formula, method, ΔG_seg at grain boundaries [eV]
Ta-doped Al at 800 K, ML-r2SCAN, -0.31
S in Ta at 850 K, ML-r2SCAN, -2.30
Bi-doped Mo at 400 K, ML-r2SCAN, -1.65
I-doped Ag at 400 K, ML-r2SCAN, -0.70
Cl-doped Al at 750 K, ML-r2SCAN, -1.40
Zr-doped Ni at 500 K, ML-r2SCAN, -1.15
H in Ta at 850 K, ML-r2SCAN, -0.59
Sr in Ti at 400 K, ML-r2SCAN, -0.53
Pt-doped Ti at 450 K, ML-r2SCAN, -0.43
H-doped Ag at 800 K, ML-r2SCAN, 0.01
N in Ir at 800 K, ML-r2SCAN, -1.11
Ru in Ti at 400 K, ML-r2SCAN, -0.53
Bi in Pd at 450 K, ML-r2SCAN, -0.44
In-doped Cu at 500 K, ML-r2SCAN, -0.56
O-doped Ag at 600 K, ML-r2SCAN, -0.36
Bi-doped Pd at 800 K, ML-r2SCAN, -0.38
Zr in Ag at 600 K, ML-r2SCAN, -0.14
N-doped Cu at 900 K, ML-r2SCAN, -0.56
Sn-doped Cu at 400 K, ML-r2SCAN, -0.63
Ba-doped Cu at 700 K, ML-r2SCAN, -2.29
Cd in Co at 900 K, ML-r2SCAN, -0.66
Ga-doped Cu at 900 K, ML-r2SCAN, -0.22
Tl-doped Cu at 900 K, ML-r2SCAN, -0.72
Mn-doped Cu at 700 K, ML-r2SCAN, -0.23
Ga-doped Au at 600 K, ML-r2SCAN, -0.29
Tc-doped Al at 400 K, ML-r2SCAN, -0.29
Y-doped Pt at 550 K, ML-r2SCAN, -0.73
K in Ir at 700 K, ML-r2SCAN, -2.11
Na-doped Ru at 650 K, ML-r2SCAN, -0.94
I-doped Mo at 650 K, ML-r2SCAN, -1.73
palladium in hexagonal close-packed cobalt at 750 K, ML-r2SCAN, -0.26
Se-doped Ag at 900 K, ML-r2SCAN, -0.30